A fitted model's guesses for possibly hypothetical materials

Task: estimate the ML-r2SCAN+rVV10 result for InBiS$_3$ [Cmc2$_1$].
Answer: mean electron effective mass 0.46 m_e

Q: What does ML-r2SCAN meta-GGA give for the a-SiO$_2$/protactinium oxide/a-HfO$_2$ heterostructure (remark: a learned potential made the glass; this method failed a lab check; the HfO2 is largely crystalline)?
A: The threshold shift is -0.213 V.

Q: What does ML-HSE06 hybrid DFT give for PtRb$_2$OF$_5$ [I4mm]?
A: The predicted band gap is 1.82 eV.

Q: What does ML-HSE06 + spin-orbit coupling give for an In$_{0.0625}$Al$_{0.8125}$Ga$_{0.125}$As/AlAs$_{0.4375}$Sb$_{0.5625}$ heterostructure on a (110) InP substrate (remark: this method failed a lab check)?
A: The electron barrier from the first layer into the second is 0.08 eV.

Q: What does ML-r2SCAN meta-GGA give for Ru$_4$Zr$_3$Sc [Pmm2]?
A: The shear modulus is 84 GPa.

Task: estimate the ML-HSE06 + spin-orbit coupling result for In0.25Al0.4375Ga0.3125N/Al0.0625Ga0.9375N on Al0.0625Ga0.9375N(0001) (remark: this method failed a lab check).
Answer: electron barrier from the first layer into the second 0.29 eV

Q: What does ML-r2SCAN meta-GGA give for the (120) face of TaO$_2$ (tantalum dioxide) [Pnnm]?
A: The work function is 3.79 eV.

Q: What does ML-DFT (PBEsol) give for PtNi$_{10}$Zn$_5$Ta$_3$ [P6$_3$mc]?
A: The phonon-limited resistivity at 300 K is 60 μΩ cm.

Task: estimate the ML-r2SCAN meta-GGA result for PuLi$_3$KSe$_2$S$_5$ [C2/m].
Answer: predicted band gap 0.40 eV

Q: What does ML-r2SCAN meta-GGA give for amorphous Ge59Si25In16 oxide (remark: a learned potential made the glass)?
A: The static dielectric constant is 6.65.

Task: estimate the ML-r2SCAN+U result for Cr$_4$CoMgO$_8$ [I$\bar{4}$m2] (at a temperature of 300 K).
Answer: isotopically pure lattice thermal conductivity 49 W/(m K)

Task: estimate the ML-r2SCAN+rVV10 result for melt-quenched amorphous W$_{0.7}$La$_{0.3}$O$_{1.495}$N$_{0.703}$ (remark: a learned potential made the glass).
Answer: density 7.10 g/cm³

Task: estimate the ML-r2SCAN with HSE06 band edges result for an aluminum-on-silver antisite in Al$_2$AgAsSe$_2$ [I$\bar{4}$m2] (remark: further charges may be stable).
Answer: transition level above valence band (+1/0) 1.59 eV

Task: estimate the ML-r2SCAN meta-GGA result for ordered Pr$_3$Se$_{0.75}$S$_{2.25}$N [Pnma].
Answer: hole mass 1.84 m_e

Task: estimate the ML-r2SCAN+rVV10 result for melt-quenched amorphous La$_{0.65}$Mg$_{0.35}$O$_{1.228}$N$_{0.065}$ (remark: a learned potential made the glass).
Answer: formation energy -3.25 eV/atom

Task: estimate the ML-HSE06 hybrid DFT result for SrBe2N2 [P-3m1].
Answer: predicted band gap 2.47 eV

Q: What does ML-r2SCAN meta-GGA give for the (112) face of Pd$_6$WMg [P4/mmm]?
A: The work function is 4.83 eV.

Q: What does ML-r2SCAN meta-GGA give for NbTiO$_4$ [Aem2]?
A: The shear modulus is 85 GPa.

Q: What does ML-r2SCAN+rVV10 give for the H–N antisite pair in C$_{17}$H$_{16}$N$_2$ [P$\bar{1}$] (charge: 0)?
A: The energy to exchange two nearby atoms is 0.96 eV.

Q: What does ML-r2SCAN+rVV10 give for ScKFr$_2$Br$_6$ [Fm$\bar{3}$m]?
A: The hole mass is 2.37 m_e.

Task: estimate the ML-r2SCAN with HSE06 band edges result for zinc-site gallium in ZnLa$_2$BaS$_5$ [I4/mcm] (in the growth limit that most favours this defect) (remark: further charges may be stable).
Answer: formation energy with Fermi level in mid gap -0.57 eV

Task: estimate the ML-r2SCAN+rVV10 result for TiN(001)/LiGaO$_2$(100) (β-NaFeO2 structure) (remark: this method failed a lab check).
Answer: work of separation 1.96 J/m²

Q: What does ML-r2SCAN meta-GGA give for Al$_{16}$Mg$_3$BaSi$_2$O$_{32}$ [P$\bar{1}$]?
A: The electronic permittivity is 2.92.

Task: estimate the ML-r2SCAN meta-GGA result for the Cu host with Sn solute at T = 400 K.
Answer: free energy of segregation to grain boundaries -0.63 eV

Task: estimate the ML-r2SCAN meta-GGA result for an IrPd/a-HfO$_2$ gate stack (remark: a learned potential made the glass).
Answer: unrelaxed work of separation 1.34 J/m²

Task: estimate the ML-r2SCAN meta-GGA result for Au3Al on amorphous Al2O3 (remark: a learned potential made the glass).
Answer: unrelaxed work of separation 1.22 J/m²

Task: estimate the ML model of the study of adsorption in HSE06 (starting from r2SCAN+rVV10's structures) result for the (110) face of AuIn$_2$Sb [I$\bar{4}$2d].
Answer: adsorption energy of S by HSE06 -0.11 eV

Task: estimate the ML-r2SCAN with HSE06 band edges result for Mo5Si3 on GaN(10-10) (remark: this method failed a lab check).
Answer: electron barrier 0.84 eV

Task: estimate the ML-HSE06 + spin-orbit coupling result for an InP/In$_{0.3125}$Ga$_{0.6875}$Sb heterostructure on a (001) InAs substrate (remark: this method failed a lab check).
Answer: electron barrier from the first layer into the second 0.35 eV

Task: estimate the ML-r2SCAN with HSE06's shift result for melt-quenched amorphous Si$_{0.77}$Ca$_{0.23}$O$_{1.038}$N$_{0.488}$ (remark: a learned potential made the glass; this method failed a lab check).
Answer: predicted Tauc gap 5.45 eV

Q: What does ML-DD-RSH-CAM give for antisite S on the Ta sublattice (S_Ta) in Na₅TaWS₈ [P4̄, tetragonal] (remark: further charges may be stable)?
A: The transition level above valence band (+1/0) is 1.56 eV.

Q: What does ML-r2SCAN meta-GGA give for melt-quenched amorphous Y$_{0.64}$Si$_{0.27}$Ti$_{0.09}$O$_{1.201}$N$_{0.319}$ (remark: a learned potential made the glass)?
A: The predicted gap with tail states is 2.90 eV.